formula  theory  remark  n-SBH [eV]
LaTe on InGaP2(001)  ML-r2SCAN with HSE06 band edges  this method failed a lab check  0.74
LaCu2 on AlSb(001)  ML-r2SCAN with HSE06 band edges  this method failed a lab check  0.57
interface between Sc₃CoC₄ and Ge(100)  ML-r2SCAN with HSE06 band edges  this method failed a lab check  0.36
interface between NbIr and InAs(100)  ML-r2SCAN with HSE06 band edges  this method failed a lab check  -0.37
RhO2 on SiGe(110)  ML-r2SCAN with HSE06 band edges  this method failed a lab check  0.71
interface between LaPb₃ and SiGe(100)  ML-r2SCAN with HSE06 band edges  this method failed a lab check  0.39
interface between Hf₅Sn₃ and 3C-SiC(110)  ML-r2SCAN with HSE06 band edges  this method failed a lab check  0.41
ErZn12 on Ge(001)  ML-r2SCAN with HSE06 band edges  this method failed a lab check; 4f levels left out  0.42
interface between MoP and AlGaN₂(0001)  ML-r2SCAN with HSE06 band edges  this method failed a lab check  1.82
interface between AuGa₂ and SiGe(110)  ML-r2SCAN with HSE06 band edges  this method failed a lab check  0.86
interface between PtZn and Si(111)  ML-r2SCAN with HSE06 band edges  this method failed a lab check  0.69
interface between LaZn and GaP(100)  ML-r2SCAN with HSE06 band edges  this method failed a lab check  0.84
interface between ZrRu₂ and β-Ga₂O₃(001)  ML-r2SCAN with HSE06 band edges  this method failed a lab check  0.06
V3Pd on InP(110)  ML-r2SCAN with HSE06 band edges  this method failed a lab check  0.34
interface between MgEr and GaN(101̄0)  ML-r2SCAN with HSE06 band edges  this method failed a lab check; 4f levels left out  0.74
TaRu on Ga2AsSb(110)  ML-r2SCAN with HSE06 band edges  this method failed a lab check  0.11
interface between TiPt₃ and N-terminated diamond(111)  ML-r2SCAN with HSE06 band edges  this method failed a lab check  1.43
interface between Zr₂Ag and InGaAs₂(001)  ML-r2SCAN with HSE06 band edges  this method failed a lab check  -0.22
interface between LaRh₃ and O-terminated diamond(100)  ML-r2SCAN with HSE06 band edges  this method failed a lab check  3.81
interface between V₂B₃ and AlGaN₂(0001)  ML-r2SCAN with HSE06 band edges  this method failed a lab check  1.98
interface between HfW₂ and Si(110), with segregated Te  ML-r2SCAN with HSE06 band edges  this method failed a lab check  0.23
interface between Ca₅Au₂ and N-terminated diamond(100)  ML-r2SCAN with HSE06 band edges  this method failed a lab check  3.37
interface between Mo₂S₃ and AlGaSb₂(110)  ML-r2SCAN with HSE06 band edges  this method failed a lab check  0.58
TiSi2 on diamond(001)  ML-r2SCAN with HSE06 band edges  this method failed a lab check  3.80